| formula | symmetry | system | theory | remark | result |
|---|---|---|---|---|---|
| (110) PtNi2In surface | Fm-3m | - | ML-RPBE | - | energy of hydrogen adsorption with the revised Perdew–Burke–Ernzerhof (RPBE) functional -0.46 eV |
| (010) NaBaCdBi surface | Cm | - | ML-RPBE | - | energy of hydrogen adsorption with the revised Perdew–Burke–Ernzerhof (RPBE) functional 0.06 eV |
| amorphous Al54Sc41Hf5 oxide | - | - | ML-r2SCAN+rVV10 | a learned potential made the glass | Young modulus 143 GPa |
| interface of PbZr0.5Ti0.5O3 with BiScO3, (001) orientation, at the in-plane lattice constant of CaTiO3 | - | - | an ML model of a dielectric-dependent hybrid+SOC | this method failed a lab check | conduction band step from PbZr0.5Ti0.5O3 to BiScO3 0.54 eV |
| Bi3SbTe6 | P2_1/m | - | ML-r2SCAN meta-GGA | - | r2SCAN-calculated ε_inf 20.1 |
| PtOF2 | Cc | - | ML-r2SCAN+rVV10 | - | estimated band-gap energy 0.85 eV |
| interface of β-Al0.75In0.5Ga0.75O3 with β-Ga2O3, (−201) orientation, at the in-plane lattice constant of β-In0.25Ga1.75O3 | - | - | an ML model of a dielectric-dependent hybrid+SOC | this method failed a lab check | conduction band step from β-Al0.75In0.5Ga0.75O3 to β-Ga2O3 -0.32 eV |
| (10-14) Ta4Tc4NiPt3 surface | R-3m | - | ML-r2SCAN meta-GGA | - | F adsorption energy (r2SCAN) -2.06 eV |
| W2O3(PO4)2 | Pnma | fluorine-on-oxygen substitution (FO) | ML-r2SCAN with HSE06 band edges | further charges may be stable | (+1/0) defect level above the top of the valence band 3.16 eV |
| crystalline MoRe–amorphous HfO2 interface | - | - | ML-r2SCAN meta-GGA | a learned potential made the glass | ideal work of separation with unrelaxed surfaces 2.71 J/m2 |
| Al4SnO7 | Pmn21 | - | ML-r2SCAN meta-GGA | - | effective mass (holes) 3.8 mₑ |
| SrPdPtIn5 | Imm2 | - | ML-r2SCAN meta-GGA | - | ΔH_f -0.60 eV per atom |